Surrogate-model predictions for possibly hypothetical materials (not first-principles results)

YGa₂–CdSe(000-1) interface / ML-r²SCAN with HSE06 band edges (remark: this method failed a lab check) / electron Schottky barrier -0.08 eV
MnPd₂GdO₆ (space group R3) / ML-r²SCAN+U / modulus of rigidity (G) 56 GPa
LiO₄F₃ (space group Cm) / ML-r2SCAN / average electron effective mass 5.6 m0
La0.5Bi0.5ScO3/PbTiO3 on YScO3(001) / an ML model of a dielectric-dependent hybrid with spin–orbit coupling (remark: this method failed a lab check) / CBM of PbTiO₃ relative to La₀.₅Bi₀.₅ScO₃ -1.18 eV
a-TiO₂–ZrO₂–Bi₂O₃ (62.6 mol% TiO₂, 27.5 mol% ZrO₂, 9.9 mol% Bi₂O₃) / ML-r²SCAN+rVV10 (remark: a learned potential made the glass) / mass density (ρ) 5.42 g/cc
zinc-blende BN(110)/hexagonal BeO(10-10) heterojunction / ML-r²SCAN+rVV10 with HSE06 band edges / VBM of BN relative to BeO 1.49 eV
Bi₆NbO₁₂(01-12) surface (space group R-3) / ML-r2SCAN / γ_surf 0.31 J m⁻²
a-SiO₂ covered by crystalline TcW / ML-r2SCAN (remark: a learned potential made the glass; this method failed a lab check) / EWF 4.35 eV
amorphous Ge23Sb38Te39 / ML-r²SCAN+rVV10 (remark: a learned potential made the glass) / formation energy 0.08 eV atom⁻¹
Be₂GeO₄ (space group Pnnm) / ML-r2SCAN / formation energy per atom -2.37 eV atom⁻¹
Nd₃GaS₆(110) surface (space group Cmc2₁), from the bulk band edges / ML-HSE06 (remark: 4f levels left out) / ionization energy 6.19 eV
CaSnF₆ (space group R-3), gallium on the tin site / ML-HSE06 (remark: further charges may be stable) / trap level Et − Ev (0/-1) 2.01 eV
K₃Mg₂NpS₆(31-2) surface (space group C2/m), from the bulk band edges / ML-r²SCAN+rVV10 / ionization energy 4.46 eV
a-Y₂O₃/InAlAs₂ insulator-semiconductor interface / ML-r²SCAN with hybrid band edges (remark: a learned potential made the glass; this method failed a lab check) / conduction-edge offset (Y₂O₃ relative to InAlAs₂) 1.57 eV
CaTl₂Te₄ (space group I4/m) / ML-r²SCAN+rVV10 / average electron effective mass 0.30 m0
Fe₂IrBe(112) surface (space group P4/nmm) / ML-r2SCAN / γ_surf 2.50 J m⁻²